{"compound": "a-Si0.9Sr0.1O1.2N0.47", "method": "ML-r2SCAN+rVV10", "remark": "a learned potential made the glass", "formation energy [eV/atom]": -2.40}
{"compound": "amorphous Y37La33Hf30 oxynitride with 45% N", "method": "ML-r2SCAN+rVV10", "remark": "a learned potential made the glass", "formation energy [eV/atom]": -2.75}
{"compound": "a-In3Ge29Se68 (at.%)", "method": "ML-r2SCAN+rVV10", "remark": "a learned potential made the glass", "formation energy [eV/atom]": -0.21}
{"compound": "amorphous C51N13Si22H14 at 2.307 g/cm³", "method": "ML-r2SCAN+rVV10", "remark": "a learned potential made the glass", "formation energy [eV/atom]": 0.07}
{"compound": "amorphous Al84Ni16 oxynitride with 39% N", "method": "ML-r2SCAN+rVV10", "remark": "a learned potential made the glass", "formation energy [eV/atom]": -2.26}
{"compound": "amorphous W96Nb4 oxide", "method": "ML-r2SCAN+rVV10", "remark": "a learned potential made the glass", "formation energy [eV/atom]": -2.22}
{"compound": "amorphous Si76Ga17La7 oxide", "method": "ML-r2SCAN+rVV10", "remark": "a learned potential made the glass", "formation energy [eV/atom]": -2.87}
{"compound": "a-Ge14Sb13Te47Se26 (at.%)", "method": "ML-r2SCAN+rVV10", "remark": "a learned potential made the glass", "formation energy [eV/atom]": -0.04}